Estimates, from a fitted model

For each compound: ML-estimated static permittivity; ML-estimated Debye temperature θ_D [K]; ML-estimated band gap [electron-volts]
MgAs2, 13.3 267 1.58
LuCl0.42F2.58, 10.2 312 8.09
Sr3Nb2ZnO9, 45.6 401 3.83
Ba4SrV4O15, 11.3 322 3.32
P4mm PbTi0.3Sn0.7O3, 405 319 3.34
MnCo6O8, 13.1 494 1.86
Cs2TePI2Cl9, 7.1 123 2.40
NdTmO3, 22.8 405 5.41
Sr2NbNdO6, 30.7 418 3.88
C2/m O6PrSbSr2, 17.7 427 3.97
La2Ir2CO9, 14.8 337 1.03
AgTa0.34Nb0.66O3, 356 371 2.76
LiPb2BO6, 15.9 339 2.35
Ag2V9Se11, 14.6 240 0.51
K7Zn4F15, 8.0 365 7.56
Cr2V2O11, 9.7 364 1.54
Sr1.536Ba0.384Ce0.04Nd0.04MgGe2O7, 9.4 413 5.11
PrScZnI2O9, 14.4 320 3.72
Sr4YTi4PO16, 55 507 3.65
I4_1/a AgMoWAuO8, 11.0 233 2.43
Bi0.2Dy0.8VO4, 15.8 382 3.07
Be2ZnSO6, 6.7 534 6.62
Tl2Rh3Cl11, 7.2 160 1.80
MgH2SeO5, 6.3 440 5.40
Y0.35In0.65FeO3, 19.8 506 1.93
Y2MgSnO6, 14.5 522 5.03
Pm1.9Eu0.1O3, 17.7 389 4.97
Ga0.99B0.01N, 9.8 636 3.37
ZnFeSiO4(OH), 10.9 532 2.73
ErTiSbO6, 19.1 494 3.33
Mg4ErB3O10, 9.0 628 6.53
Tb2S0.96W0.04O2, 13.4 389 4.00